Approximate values from a learned model for real and hypothetical materials (not simulated directly):

With an ML model of the study of a defect (r2SCAN, against HSE06's band edges), we obtain for H in an interstitial position (H(i)) in Si2BP (I-42d) (remark: further charges may be stable) a defect formation enthalpy at mid-gap EF under the growth conditions most favourable to the defect of 1.70 eV. With ML-r2SCAN with HSE06 band edges, we obtain for S on the Zn site (SZn) in Zn8TeS7 (F-43m) (at the allowed chemical potentials that minimize its formation energy) (remark: further charges may be stable) a defect formation energy E^f for a mid-gap Fermi level of 3.06 eV. With ML-r2SCAN with HSE06 band edges, we obtain for a Sr monovacancy (VSr) in Sr3CaTa2WO12 (Pc) (at the allowed chemical potentials that minimize its formation energy) (remark: further charges may be stable) a defect formation energy E^f for a mid-gap Fermi level of 1.62 eV. Calculations on Mg substituting for La (MgLa) in LaPSe (Pnma) with an ML model of the study of a defect (r2SCAN+rVV10, against HSE06's band edges) (remark: further charges may be stable) yield a defect formation enthalpy at mid-gap EF under the growth conditions most favourable to the defect of 1.44 eV. Calculations on a Ta monovacancy (VTa) in aluminum tantalate (C2/m) (at the allowed chemical potentials that minimize its formation energy) with ML-r2SCAN with HSE06 band edges (remark: further charges may be stable) yield a defect formation energy E^f for a mid-gap Fermi level of 6.45 eV. Calculations on interstitial H in Ga7AlO12 (P-1) with an ML model of the study of a defect (r2SCAN, against HSE06's band edges) (remark: further charges may be stable) yield a defect formation enthalpy at mid-gap EF under the growth conditions most favourable to the defect of 0.18 eV. With ML-r2SCAN with HSE06 band edges, we obtain for Zn substituting for Li (ZnLi) in Li8TaNb7O24 (lithium tantalum niobium oxide) (R3) (at the allowed chemical potentials that minimize its formation energy) (remark: further charges may be stable) a defect formation energy E^f for a mid-gap Fermi level of -1.09 eV. With ML-r2SCAN with HSE06 band edges, we obtain for an O monovacancy (VO) in lanthanum(III) molybdate (Pba2) (at the allowed chemical potentials that minimize its formation energy) (remark: further charges may be stable) a defect formation energy E^f for a mid-gap Fermi level of 0.57 eV.